Estimated by a model fitted to DFT

TaC (Fm-3m), Sr migration by the vacancy mechanism, rock-salt, on Ta's site, paired with a vacancy of Ta by estimated r2SCAN => migration enthalpy 4.82 eV
SiC, Cr(i)^+2, 4H by surrogate r2SCAN => rate-limiting migration barrier 3.16 eV
quartz (SiO2) (P3221), single As atom replacing O paired with an empty O lattice site at nearest-neighbour distance by estimated HSE06 (remark: shallow levels aren't counted) => +1/0 level below the conduction band minimum 3.89 eV
rutile SnO2, Ba replacing a Sn atom next to I at an O site by ML-predicted HSE06 (remark: shallow levels aren't counted) => ε(+1/-1) above the valence band maximum 1.54 eV
m-ZrO2, Be_Zr-O_i pair by ML-HSE06 (remark: shallow levels aren't counted) => transition level above valence band (+1/0) 1.09 eV
bulk hexagonal BN, As on N's site next to interstitial Cu by ML-HSE06 => binding energy of the pair in charge state 0 1.29 eV
ZnSe, Zn-site Cu with an adjacent Zn vacancy [-3], zinc-blende by ML-r2SCAN => activation energy for migration 1.37 eV
Y3Al5O12 (Ia-3d), Ge migration by the interstitial mechanism, garnet, charge +2 by estimated HSE06 => energy barrier for diffusion (excluding formation) 0.98 eV
bixbyite Sc2O3, Zr on the Sc site beside substitutional W on the Sc sublattice by surrogate HSE06 => defect-pair binding energy for W_Sc(-2) + Zr_Sc(-1) → W_Sc–Zr_Sc(-3) 0.44 eV
rutile GeO2 (P42/mnm), antimony on the germanium site beside an I_O substitution by surrogate HSE06 => defect-pair binding energy for I_O(+1) + Sb_Ge(+1) + 2 e⁻ → I_O–Sb_Ge(0) -0.59 eV
polar orthorhombic HfO2, As_Hf-Y_Hf complex by ML-HSE06 => fixed-charge binding energy for As_Hf(+1) + Y_Hf(-1) → As_Hf–Y_Hf(0) 0.42 eV
germanium, one Te atom in place of a host Ge atom as a nearest neighbour of substitutional Si on the Ge site by surrogate HSE06 => neutral-state association energy -0.08 eV
wurtzite ZnO (P63mc), V_Zn defect immediately neighbouring K on the Zn sublattice by estimated HSE06 (remark: shallow levels aren't counted) => transition level above valence band (0/-1) 0.97 eV
diamond cubic Si (#227), complex of a substitutional tellurium impurity and interstitial vanadium by ML-HSE06 (remark: shallow levels aren't counted) => (2+/1+) thermodynamic transition level below the conduction band edge 0.84 eV
β-Ga2O3, Fe on Ga's site next to interstitial Cl by ML-estimated HSE06 => binding energy of the pair in charge state +1 0.2 eV
BeO (P63mc), migration of interstitial germanium, wurtzite, charge +4 by ML-HSE06 => migration barrier 2.78 eV